Properties predicted by machine learning for possibly hypothetical materials (not simulated directly).

When In0.1875Al0.125Ga0.6875As/Si0.3125Ge0.6875 on Ge(110) is calculated with ML-HSE06 + SOC (remark: this method failed a lab check), the hole barrier from the first layer into the second is -0.3 eV.
When Si0.3125Ge0.6875/GaAs on GaAs(110) is calculated with ML-HSE06 + SOC (remark: this method failed a lab check), the hole barrier from the first layer into the second is 0.4 eV.
When SiGe (Ge fraction 0.84375)/GeSn (Sn fraction 0.0625) grown on Ge(001) is calculated with ML-HSE06 + SOC (remark: this method failed a lab check), the hole barrier from the first layer into the second is -0.2 eV.
When InAsP (P fraction 0.9375)/InAlAs (In fraction 0.625) grown on Zn0.5Cd0.5Se(001) is calculated with ML-HSE06 + SOC (remark: this method failed a lab check), the hole barrier from the first layer into the second is -0.2 eV.
When In0.625Ga0.375As0.125P0.875/In0.3125Ga0.6875As0.9375P0.0625 on In0.3125Ga0.6875P(001) is calculated with ML-HSE06 + SOC (remark: this method failed a lab check), the hole barrier from the first layer into the second is -0.4 eV.
When InAlP (In fraction 0.6875)/AlPSb (Sb fraction 0.6875) grown on GaSb(001) is calculated with ML-HSE06 + SOC (remark: this method failed a lab check), the hole barrier from the first layer into the second is -0.4 eV.
When GaAs/InAsP (P fraction 0.625) grown on InAs(110) is calculated with ML-HSE06 + SOC (remark: this method failed a lab check), the hole barrier from the first layer into the second is 0.4 eV.
When In0.0625Ga0.9375As/Al0.625Ga0.375As0.625P0.375 on In0.625Al0.375As(001) is calculated with ML-HSE06 + SOC (remark: this method failed a lab check), the hole barrier from the first layer into the second is 0.4 eV.
When Si/Hg0.0625Zn0.5Cd0.4375S grown on GaAs(110) is calculated with ML-HSE06 + SOC (remark: this method failed a lab check), the hole barrier from the first layer into the second is 1.4 eV.
When In0.5625Al0.125Ga0.3125As/CdSSe (Se fraction 0.5625) grown on InP(110) is calculated with ML-HSE06 + SOC (remark: this method failed a lab check), the hole barrier from the first layer into the second is 0.9 eV.
We ran ML-HSE06 + SOC on In0.4375Al0.5625As0.0625P0.4375Sb0.5/Zn0.25Cd0.5Mg0.25Se grown on AlAs(001) (remark: this method failed a lab check) and found that its hole barrier from the first layer into the second is 1.3 eV.
When Al0.9375Ga0.0625As/GaAs0.1875P0.8125 on InP(001) is calculated with ML-HSE06 + SOC (remark: this method failed a lab check), the hole barrier from the first layer into the second is -0.4 eV.
We ran ML-HSE06 + SOC on In0.75Ga0.25As/In0.25Al0.75As0.8125Sb0.1875 on InP(001) (remark: this method failed a lab check) and found that its hole barrier from the first layer into the second is 0.2 eV.
When In0.1875Al0.8125As0.375Sb0.625/InP grown on InP(110) is calculated with ML-HSE06 + SOC (remark: this method failed a lab check), the hole barrier from the first layer into the second is 0.8 eV.
When ZnS0.25Se0.5625Te0.1875/MgO grown on Sn(110) is calculated with ML-HSE06 + SOC (remark: this method failed a lab check), the hole barrier from the first layer into the second is 1.2 eV.
When In0.0625Al0.9375As0.3125Sb0.6875/Zn0.5625Cd0.3125Mg0.125S0.625Se0.375 grown on GaSb(110) is calculated with ML-HSE06 + SOC (remark: this method failed a lab check), the hole barrier from the first layer into the second is 1.2 eV.
We ran ML-HSE06 + SOC on Zn0.125Cd0.875Te/Zn0.125Mg0.875S0.0625Te0.9375 on CdTe(001) (remark: this method failed a lab check) and found that its hole barrier from the first layer into the second is 0.5 eV.
We ran ML-HSE06 + SOC on InAsSb (Sb fraction 0.0625)/In0.875Al0.125As0.5625Sb0.4375 grown on AlP(001) (remark: this method failed a lab check) and found that its hole barrier from the first layer into the second is -0.4 eV.
When InGaAs (In fraction 0.5)/In0.8125Al0.1875As0.75P0.25 grown on In0.25Ga0.75As(001) is calculated with ML-HSE06 + SOC (remark: this method failed a lab check), the hole barrier from the first layer into the second is 0.1 eV.
We ran ML-HSE06 + SOC on Ge/SiGe (Ge fraction 0.21875) grown on Ge(110) (remark: this method failed a lab check) and found that its hole barrier from the first layer into the second is 0.5 eV.
When Al0.3125Ga0.6875As0.875Sb0.125/GaP on GaAs(001) is calculated with ML-HSE06 + SOC (remark: this method failed a lab check), the hole barrier from the first layer into the second is 0.3 eV.
When Al0.125Ga0.875P/Al0.1875Ga0.8125As on GaAs(110) is calculated with ML-HSE06 + SOC (remark: this method failed a lab check), the hole barrier from the first layer into the second is -0.3 eV.
When In0.6875Al0.3125As0.6875Sb0.3125/In0.25Al0.25Ga0.5As0.5Sb0.5 grown on In0.25Al0.75Sb(001) is calculated with ML-HSE06 + SOC (remark: this method failed a lab check), the hole barrier from the first layer into the second is -0.2 eV.
When SiGe (Ge fraction 0.9375)/Si0.15625Ge0.8125Sn0.03125 grown on GaAs(001) is calculated with ML-HSE06 + SOC (remark: this method failed a lab check), the hole barrier from the first layer into the second is 0.0 eV.